{"formula": "monoclinic HfO2(10-1) on ZrMo2O8(001)", "xc": "ML-r²SCAN+rVV10 with HSE06 band edges", "valence-band offset (film minus the substrate) [eV]": 1.05}
{"formula": "Pnnm RuSb2(110) on I4/mmm Ca4P2O(001)", "xc": "ML-r²SCAN+rVV10 with HSE06 band edges", "valence-band offset (film minus the substrate) [eV]": 0.44}
{"formula": "SnO(001) on TiO2(101) [I41/amd]", "xc": "ML-r²SCAN+rVV10 with HSE06 band edges", "valence-band offset (film minus the substrate) [eV]": 3.29}
{"formula": "Ga2AsP(100) [zincblende (110)] on ZnO(11-20)", "xc": "ML-r²SCAN+rVV10 with HSE06 band edges", "valence-band offset (film minus the substrate) [eV]": 1.97}
{"formula": "Ba2ZrO4(001) on SrZnF4(001)", "xc": "ML-r²SCAN+rVV10 with HSE06 band edges", "valence-band offset (film minus the substrate) [eV]": 3.31}
{"formula": "CaHCl(001) on BaZrO3(100)", "xc": "ML-r²SCAN+rVV10 with HSE06 band edges", "valence-band offset (film minus the substrate) [eV]": -1.39}
{"formula": "rhombohedral InSe(0001) on OsSi(100), coincidence cell 2", "xc": "ML-r²SCAN+rVV10 with HSE06 band edges", "valence-band offset (film minus the substrate) [eV]": -0.70}
{"formula": "P63/mmc SrAgP(10-12) on Amm2 BaTiO3(100)", "xc": "ML-r²SCAN+rVV10 with HSE06 band edges", "valence-band offset (film minus the substrate) [eV]": 3.59}
{"formula": "Immm Na2PtO2(001) on Pm-3m BaSnO3(100)", "xc": "ML-r²SCAN+rVV10 with HSE06 band edges", "valence-band offset (film minus the substrate) [eV]": 1.72}
{"formula": "LuNbO4(110) on CuBSe2(101), coincidence cell 2", "xc": "ML-r²SCAN+rVV10 with HSE06 band edges", "valence-band offset (film minus the substrate) [eV]": -2.88}
{"formula": "OsP2(010) on Sb2Te2Se(0001)", "xc": "ML-r²SCAN+rVV10 with HSE06 band edges", "valence-band offset (film minus the substrate) [eV]": -0.85}
{"formula": "AlInN2(100) [wurtzite (11-20)] on MgS(100)", "xc": "ML-r²SCAN+rVV10 with HSE06 band edges", "valence-band offset (film minus the substrate) [eV]": 0.25}
{"formula": "SiGe(110) on Te(10-10)", "xc": "ML-r²SCAN+rVV10 with HSE06 band edges", "valence-band offset (film minus the substrate) [eV]": -0.25}
{"formula": "AlSb(110) on CdP2(110), coincidence cell 3", "xc": "ML-r²SCAN+rVV10 with HSE06 band edges", "valence-band offset (film minus the substrate) [eV]": 0.49}
{"formula": "La2Hf2O7(110) on ZnO(10-10), coincidence cell 4", "xc": "ML-r²SCAN+rVV10 with HSE06 band edges", "valence-band offset (film minus the substrate) [eV]": -0.37}
{"formula": "BeO(10-10) on TeO2(100)", "xc": "ML-r²SCAN+rVV10 with HSE06 band edges", "valence-band offset (film minus the substrate) [eV]": -1.22}